Q: What does ML-r2SCAN give for Yb4Al2O (I4/mmm, no. 139)?
A: The real part ε1 of the complex permittivity for 633 nm light is -0.3.

Q: What does ML-r2SCAN and HSE06 give for Zn2In3IrS8 (R-3m)?
A: The total infrared absorption intensity is 3923 km/mol.

Q: What does ML-r2SCAN give for K2Sn3O7 (Pnma, no. 62)?
A: The Debye characteristic temperature from the first moment of the phonon spectrum is 634 K.

Q: What does ML-r2SCAN give for MgMnPdAu (F-43m, no. 216)?
A: The estimated energy gap including spin-orbit interaction is 0.00 eV.

Q: What does ML-r2SCAN give for Sr2Co4GaAl3 (P4mm, no. 99)?
A: The bulk modulus −V(∂P/∂V) is 51 GPa.

Q: What does ML-r2SCAN give for OsIr2 (C2/m)?
A: The ρλ product along the best axis is 4.98 ×10⁻¹⁶ Ω m².

Q: What does ML-r2SCAN give for La6N5F (C2/m, no. 12)?
A: The minimum reflectance of the dip is 1.9 %.

Q: What does ML-r2SCAN give for Ca3Pd4 (Cmcm, no. 63)?
A: The ħω of the lowest plasmon is 8.1 eV.

Q: What does ML-r2SCAN give for Mg3PN (Pm-3m, no. 221)?
A: The electron–LO-phonon coupling constant αe is 0.96.

Task: estimate the ML-r2SCAN+SOC result for HfBeSc2N4 (Cmcm, no. 63).
Answer: r2SCAN+SOC band gap 0.55 eV

Task: estimate the ML-r2SCAN result for Ca2FeH6 (dicalcium iron hexahydride) (Fm-3m, no. 225).
Answer: gap to the next-higher conduction band in the same spin channel 0.49 eV

Q: What does ML-r2SCAN+rVV10 shifted to the HSE06 gap give for Sr2Cd2Sb2S (I4/mmm, no. 139)?
A: The index of refraction at 589 nm for light polarized perpendicular to the c-axis is 4.02.

Task: estimate the ML-r2SCAN+U result for Ba4FeNbO8 (Cmmm, no. 65) (evaluated at temperature T = 300 K).
Answer: lattice thermal conductivity 4.2 W/mK

Task: estimate the ML-r2SCAN result for Sc2MoAuC (P4/mmm, no. 123).
Answer: absorptive part ε2 of the complex permittivity for 633 nm light 15.9

Task: estimate the ML-r2SCAN result for TbCoSi (P4/nmm) (remark: 4f moments left out).
Answer: maximum local magnetic moment 0.83 Bohr magnetons